The room-temperature ML-estimated lattice parameter for P<sub>2</sub>(CN<sub>2</sub>)<sub>3</sub> (R-3c) is approximately 8.61 Å.
The room-temperature ML-estimated lattice parameter for Sc<sub>2</sub>Te<sub>3</sub>O<sub>12</sub> (R-3c) is approximately 5.140 Å.
The room-temperature ML-estimated lattice parameter for SrMg<sub>3</sub>GeN<sub>4</sub> (I4<sub>1</sub>/a) is approximately 8.55 Å.
The room-temperature ML-estimated lattice parameter for Na<sub>2</sub>BeGeO<sub>4</sub> (I-4) is approximately 6.64 Å.
The room-temperature ML-estimated lattice parameter for Al<sub>2</sub>Ag<sub>2</sub>Sb<sub>2</sub>S<sub>3</sub>Cl<sub>8</sub> (P6<sub>3</sub>/m) is approximately 10.35 Å.